MoS2BrCl (P-1, no. 2) by ML-HSE -> predicted minimum direct band gap 2.49 eV